At the ML-r2SCAN+rVV10 with HSE06 band edges level, a Fm-3m Ag(111)/I4/mmm Sr3Ti2O7(001) Schottky contact (remark: this method failed a lab check) shows an electron barrier of 1.2 eV.
According to ML-r2SCAN+rVV10 with HSE06 band edges, an I4/mcm Fe2B(101)/I4_1/amd Mg2NF(001) Schottky contact (remark: this method failed a lab check) has an electron barrier of 1.4 eV.
According to ML-r2SCAN+rVV10 with HSE06 band edges, a Pm-3m PrMg(111)/I-42d CuPN2(101) Schottky contact (remark: this method failed a lab check; 4f levels left out) has an electron barrier of 1.7 eV.
At the ML-r2SCAN+rVV10 with HSE06 band edges level, a P4_132 Ta3Al2C(110)/Ia-3 Y2O3(110) Schottky contact (remark: this method failed a lab check) shows an electron barrier of 1.3 eV.
At the ML-r2SCAN+rVV10 with HSE06 band edges level, Fm-3m Co2FeSi(110) on I4/mmm Ba2HfS4(110) (remark: this method failed a lab check) shows an electron barrier of -0.4 eV.
At the ML-r2SCAN+rVV10 with HSE06 band edges level, Im-3m Nb(110) on Fm-3m PbSe(100) (remark: this method failed a lab check) shows an electron barrier of -0.1 eV.
According to ML-r2SCAN+rVV10 with HSE06 band edges, an I4_1md NbP(103)/P6_3/mmc BN(0001) Schottky contact (remark: this method failed a lab check) has an electron barrier of 3.5 eV.
At the ML-r2SCAN+rVV10 with HSE06 band edges level, a Pmmn CuTe(001)/P4mm PbTiO3(100) Schottky contact (remark: this method failed a lab check) shows an electron barrier of 2.0 eV.
According to ML-r2SCAN+rVV10 with HSE06 band edges, a P6_3/mmc PtSn(10-10)/R-3c LaAlO3(0001) Schottky contact (remark: this method failed a lab check) has an electron barrier of 1.2 eV.
At the ML-r2SCAN+rVV10 with HSE06 band edges level, an Im-3m Na(100)/F-43m BeS(110) Schottky contact (remark: this method failed a lab check) shows an electron barrier of 0.7 eV.
At the ML-r2SCAN+rVV10 with HSE06 band edges level, a Cmc2_1 MoP2(021)/Pnma LaRhO3(100) Schottky contact, coincidence cell 2 (remark: this method failed a lab check) shows an electron barrier of 0.7 eV.
At the ML-r2SCAN+rVV10 with HSE06 band edges level, R-3m LiPb(11-20) on R-3m Bi2Te2Se(0001) (remark: this method failed a lab check) shows an electron barrier of -0.9 eV.
At the ML-r2SCAN+rVV10 with HSE06 band edges level, a Pm-3m HfRu(111)/P6_3mc ZnO(10-10) Schottky contact (remark: this method failed a lab check) shows an electron barrier of -0.1 eV.
At the ML-r2SCAN+rVV10 with HSE06 band edges level, a Fm-3m Pt(111)/Fm-3m Mg2Si(111) Schottky contact (remark: this method failed a lab check) shows an electron barrier of 0.1 eV.
According to ML-r2SCAN+rVV10 with HSE06 band edges, a R-3m Ti5Al2C3(0001)/P-4m2 Ga2AsP(100) [zincblende (110)] Schottky contact (remark: this method failed a lab check) has an electron barrier of 0.8 eV.
According to ML-r2SCAN+rVV10 with HSE06 band edges, a Fm-3m Au(111)/Pnma CaSnO3(001) Schottky contact (remark: this method failed a lab check) has an electron barrier of 1.3 eV.
At the ML-r2SCAN+rVV10 with HSE06 band edges level, a Pm-3m Ba3SnO(110)/Fm-3m NaBr(100) Schottky contact (remark: this method failed a lab check) shows an electron barrier of 0.3 eV.
At the ML-r2SCAN+rVV10 with HSE06 band edges level, a Fm-3m HfB12(100)/P4/nmm SnO(001) Schottky contact (remark: this method failed a lab check) shows an electron barrier of -0.1 eV.
At the ML-r2SCAN+rVV10 with HSE06 band edges level, a P6/mmm TaB2(0001)/P6_3/mmc CaGa2P2(10-10) Schottky contact, coincidence cell 2 (remark: this method failed a lab check) shows an electron barrier of 1.3 eV.
According to ML-r2SCAN+rVV10 with HSE06 band edges, I4/m Ti5Se4(110) on P4/nmm BaHBr(001) (remark: this method failed a lab check) has an electron barrier of 1.2 eV.
At the ML-r2SCAN+rVV10 with HSE06 band edges level, a Pmmn RuB2(110)/R3c ZnSnO3(11-20) Schottky contact (remark: this method failed a lab check) shows an electron barrier of -0.1 eV.
According to ML-r2SCAN+rVV10 with HSE06 band edges, Fm-3m Al(100) on P42/mnm FeGa3(111), fit 2 (remark: this method failed a lab check) has an electron barrier of 0.2 eV.
At the ML-r2SCAN+rVV10 with HSE06 band edges level, a Pbcn W2C(101)/I-42d ZnSnP2(110) Schottky contact, coincidence cell 2 (remark: this method failed a lab check) shows an electron barrier of 0.9 eV.
At the ML-r2SCAN+rVV10 with HSE06 band edges level, an Im-3m W(110)/P-3m1 MgCl2(0001) Schottky contact (remark: this method failed a lab check) shows an electron barrier of 2.4 eV.
At the ML-r2SCAN+rVV10 with HSE06 band edges level, Fm-3m Al(100) on Pnma Cd2GeAs4(001), fit 2 (remark: this method failed a lab check) shows an electron barrier of 0.6 eV.
According to ML-r2SCAN+rVV10 with HSE06 band edges, an I-4 Ni3P(110)/I4/mmm La2O2Te(103) Schottky contact (remark: this method failed a lab check) has an electron barrier of 1.6 eV.
At the ML-r2SCAN+rVV10 with HSE06 band edges level, P-6m2 WN(0001) on C2/m Sb2AsS2(20-1) (remark: this method failed a lab check) shows an electron barrier of 0.4 eV.
According to ML-r2SCAN+rVV10 with HSE06 band edges, a Cmcm TaB(010)/R-3m CuAlO2(01-12) Schottky contact (remark: this method failed a lab check) has an electron barrier of 1.4 eV.
According to ML-r2SCAN+rVV10 with HSE06 band edges, a P6_3/mmc TaS2(0001)/R3c BiAlO3(11-20) Schottky contact (remark: this method failed a lab check) has an electron barrier of 2.0 eV.
At the ML-r2SCAN+rVV10 with HSE06 band edges level, a Cmcm HfGe2(010)/Fd-3m Ca2Nb2O7(110) Schottky contact (remark: this method failed a lab check) shows an electron barrier of 0.4 eV.
At the ML-r2SCAN+rVV10 with HSE06 band edges level, Fd-3m TiW(100) [bcc (100)] on I-42d CdSnAs2(100) (remark: this method failed a lab check) shows an electron barrier of -0.2 eV.
According to ML-r2SCAN+rVV10 with HSE06 band edges, an I4_1/amd Sn(101)/P4mm BaTiO3(110) Schottky contact (remark: this method failed a lab check) has an electron barrier of 0.0 eV.